Surrogate-model predictions

{"compound": "monoclinic HfO2", "space_group": "P21/c", "system": "Ba on Hf's site next to interstitial N", "method": "surrogate HSE06", "binding energy (positive if they attract) (Ba_Hf(-2) + N_i(+1) → Ba_Hf–N_i(-1)) [eV]": 1.45}